crystal & symmetry & theory & electronic part of the relative permittivity (ε$_{el}$) \\
\hline
ordered K$_{2}$SmTlTe$_{2.5}$Se$_{0.5}$ & P2$_{1}$2$_{1}$2$_{1}$, no. 19 & ML-r2SCAN and r2SCAN+rVV10 & 6.3 \\